Values estimated by a neural network for possibly hypothetical materials (not first-principles results)

rhombohedral Mn2GeTaSe6 [R-3m, no. 166]; ML-r2SCAN+rVV10; formation energy -0.6 eV/atom
monoclinic Ba6Se3SCl2 [C2/m, no. 12]; ML-r2SCAN+rVV10; formation energy -2.4 eV/atom
orthorhombic MgV4O10 (magnesium vanadium oxide) [Amm2, no. 38]; ML-r2SCAN+U; formation energy -2.5 eV/atom
monoclinic C6H11N3 [C2/c, no. 15]; ML-r2SCAN+rVV10; formation energy -0.1 eV/atom